# Approximate values from a learned model (not calculations)

cubic ScAs(100) on rhombohedral Sr2NI(10-14) by ML-r2SCAN+rVV10 (remark: this method failed a lab check) → separation work 0.81 J/m2
Cmcm ZrSi(001) on I-43d Bi4Si3O12(110) by ML-r2SCAN+rVV10 (remark: this method failed a lab check) → separation work 1.71 J/m2
hexagonal PtSn(10-11) on hexagonal Sr(0001), lattice match 4 by ML-r2SCAN+rVV10 (remark: this method failed a lab check) → separation work 2.47 J/m2
Fe2P-type Pd2Si(11-21) on hexagonal WSe2(0001) by ML-r2SCAN+rVV10 (remark: this method failed a lab check) → separation work 0.62 J/m2
cubic ScS(100) on face-centered cubic Al(100) by ML-r2SCAN+rVV10 (remark: this method failed a lab check) → separation work 1.11 J/m2
delafossite PtCoO2(01-12) on tetragonal CuGaSe2(110) by ML-r2SCAN+rVV10 (remark: this method failed a lab check) → separation work 0.94 J/m2
I4/mcm SrS2(112) on Fm-3m NbN(100) by ML-r2SCAN+rVV10 (remark: this method failed a lab check) → separation work 1.18 J/m2
Fm-3m Cu(110) on P63/mmc BaAgP(10-10), fit 2 by ML-r2SCAN+rVV10 (remark: this method failed a lab check) → separation work 1.61 J/m2